Estimates from a network trained on simulations for real and hypothetical materials:

Q: What does ML-DFT-r2SCAN give for Al1 Ga1 In4 K2 (No. 4) (temperature: 300)?
A: The average lattice thermal conductivity κL at room temperature without isotope scattering (Boltzmann transport equation, r2SCAN) is 0.83 W/(m K).

Q: What does ML-DFT-r2SCAN give for amorphous Co54B33Ni13 (remark: a learned potential made the glass)?
A: The density (d) is 7.98 g cm⁻³.

Task: estimate the ML-DFT-r2SCAN result for hexagonal Co3N.
Answer: average linear thermal expansion coefficient at room temperature 10.6 ppm/K

Task: estimate the ML-r2SCAN with HSE06 band edges result for HfRu on β-Ga2O3(100) (remark: this method failed a lab check).
Answer: n-SBH 0.14 eV

Task: estimate the ML-HSE06 on a learned potential's paths result for migration of the Ti vacancy in N2 O7 Ti1 (No. 14) (ion charge: 3, path: the easiest).
Answer: migration energy 1.91 eV

Q: What does ML-DFT-r2SCAN give for Li and Ge on each other's sites in LiRh2Ge (Fm-3m) (charge: 0)?
A: The ΔE for site exchange of a nearby atom pair is 1.45 eV.

Task: estimate the ML-DFT-r2SCAN result for the Bi4 O8 Ti1 (111) surface (No. 12).
Answer: E_surf 0.41 J/m2

Task: estimate the ML-DFT-r2SCAN result for Ge3 Ru5 Sn2 (No. 225).
Answer: average linear thermal expansion coefficient at room temperature 10.4 ppm/K

Q: What does ML-DFT-r2SCAN give for Ga1 N4 Ti8 (No. 87)?
A: The predicted VBM–CBM gap is 0.00 eV.

Q: What does ML-DFT-r2SCAN give for Ca3Ru on amorphous HfSiO4 (remark: a learned potential made the glass)?
A: The unrelaxed work of separation is 2.48 J/m2.

Q: What does ML-DFT-r2SCAN give for RhZnC4 (Immm)?
A: The bulk elastic modulus is 143 GPa.

Task: estimate the ML-DFT-r2SCAN result for K1 Mg9 O10 (No. 2).
Answer: predicted VBM–CBM gap 0.79 eV

Q: What does ML-DFT-r2SCAN give for Zn16.5Ga13.4In13.4O56.7 glass (remark: a learned potential made the glass)?
A: The static dielectric constant ε0 is 13.6.

Q: What does ML-DFT-r2SCAN give for the Cu1 Sr1 V1 (11-20) surface (No. 194)?
A: The E_vac − EF is 2.95 eV.

Q: What does ML-DFT-r2SCAN give for Fe3 O7 Ta1 (No. 63)?
A: The conduction-band effective mass is 6.6 m₀.

Task: estimate the ML-DFT-r2SCAN result for Ca2 In1 Sn3 (No. 2).
Answer: predicted VBM–CBM gap 0.00 eV

Task: estimate the ML-r2SCAN+rVV10 result for the C6H6CoNO3P (1-10) surface (No. 2).
Answer: VBM depth below vacuum 4.91 eV

Q: What does ML-r2SCAN+rVV10 give for Mg6 Mn3 Sn2 (No. 12)?
A: The G-modulus is 27.0 GPa.

Task: estimate the ML-r2SCAN+rVV10 result for Rb35PbO16F21 (I41/amd).
Answer: predicted VBM–CBM gap 1.36 eV

Task: estimate the ML-DFT-r2SCAN result for Co1 Pd4 Zr1 (No. 65).
Answer: G-modulus 67 GPa

Task: estimate the ML-r2SCAN+rVV10 with HSE06 band edges result for a Hf5Ge3(10-10) contact on rhombohedral LaAlO3(10-14) (remark: this method failed a lab check).
Answer: n-SBH 0.83 eV

Q: What does ML-DFT-HSE06 give for the (111) surface of K2TiO3 (C2/c) (from the bulk band edges)?
A: The VBM depth below vacuum is 5.31 eV.

Q: What does ML-r2SCAN+U and HSE06 give for Ba1 La2 O4 (No. 10)?
A: The high-frequency dielectric constant is 3.74.

Q: What does ML-RPBE give for the Cs8 Sb4 Sn1 (100) surface (No. 227)?
A: The E_ads(O) from RPBE is 0.14 eV.

Q: What does ML-r2SCAN with HSE06's shift give for amorphous Al83Co11Ge6 oxide (remark: a learned potential made the glass; this method failed a lab check)?
A: The predicted Tauc gap is 4.57 eV.

Task: estimate the ML-DFT-HSE06 result for CdP2H14C11O6 (No. 51).
Answer: predicted VBM–CBM gap 4.64 eV

Task: estimate the ML-r2SCAN on a learned potential's paths result for C hopping between interstitial positions in C1 Na1 Zr2 (No. 71) (path: the easiest).
Answer: migration energy 1.13 eV

Task: estimate the ML-DFT-r2SCAN result for N1 Ti2 Y1 (No. 65).
Answer: average linear thermal expansion coefficient at room temperature 6.9 ppm/K

Task: estimate the ML model of a dielectric-dependent hybrid with spin–orbit coupling result for the K0.5Ag0.5NbO3/KTaO3 heterojunction, coherently strained to (001)-oriented PbHfO3 (remark: this method failed a lab check).
Answer: Ec(KTaO3) - Ec(K0.5Ag0.5NbO3) 0.53 eV

Q: What does ML-r2SCAN+rVV10 give for amorphous Zn39Se12Sn8Te41 (remark: a learned potential made the glass)?
A: The modulus of elasticity is 34.1 GPa.

Q: What does ML-DFT-r2SCAN give for La3YSb8Pt4 (P21)?
A: The room-temperature resistivity is 58 uOhm cm.

Q: What does ML-r2SCAN+rVV10 with HSE06 band edges give for Cd(0001) on KBr(001) (rock salt structure)?
A: The n-SBH is 2.37 eV.